Estimated by a model fitted to DFT

Ru<sub>7</sub>B<sub>3</sub> (0001) [P6<sub>3</sub>mc] deposited on Yb (111) [Fm-3m] by ML-predicted r2SCAN+rVV10 => work of separation W<sub>sep</sub> 3.71 J/m²
Pd (110) [Fm-3m] deposited on Ti<sub>3</sub>AlC (110) [Pm-3m] by ML-predicted r2SCAN+rVV10 => work of separation W<sub>sep</sub> 5.28 J/m²
film of cubic LaRh₂(100) on tetragonal Cu₂ZnGeS₄(001) by ML-predicted r2SCAN+rVV10 (remark: this method failed a lab check: work of separation) => work of separation W<sub>sep</sub> 2.17 J/m²
Cd (10-10) [P6<sub>3</sub>/mmc] deposited on Bi<sub>2</sub>S<sub>3</sub> (100) [Pnma] by ML-predicted r2SCAN+rVV10 (remark: this method failed a lab check: work of separation) => work of separation W<sub>sep</sub> 0.55 J/m²